## Ca₂Pt₅Si₂ (P4/mmm), Pt and Ca on each other's sites, charge: 0
ML-r²SCAN results
energy to exchange two nearby atoms: 3.70 eV

## a-In-Sn-Al-O (cation ratio In:Sn:Al = 81:13:6)
ML-r2SCAN+rVV10 results
remark: a learned potential made the glass
formation energy: -1.86 eV/atom

## BaSnO₃ (barium stannate) (C2/c), (101̄) surface, from the bulk band edges
ML-HSE06 results
ionization energy: 7.33 eV

## β-Al₀.₂₅In₀.₅Ga₁.₂₅O₃/β-Al₁.₂₅In₀.₅Ga₀.₂₅O₃ heterojunction, strained to β-AlGaO₃ (2̄01)
an ML model of a dielectric-dependent hybrid with spin–orbit coupling results
remark: this method failed a lab check
hole barrier from the first layer into the second: 0.29 eV

## MgO₄Zn₃ (P6₃mc)
ML-r²SCAN results
hole mass: 2.46 m_e

## In0.4375Al0.25Ga0.3125As0.375P0.625/Al0.6875Ga0.3125As on AlAs0.6875P0.3125(001)
ML-HSE06 with spin–orbit coupling results
remark: this method failed a lab check
hole barrier from the first layer into the second: 0.02 eV

## CdS/Hg0.125Zn0.875Se0.1875Te0.8125 on ZnTe(001)
ML-HSE06 with spin–orbit coupling results
remark: this method failed a lab check
hole barrier from the first layer into the second: -1.17 eV

## Y2Mg2TiCu3O10 (Cmmm), (201) surface
ML-RPBE results
adsorption energy of CO by RPBE: -0.80 eV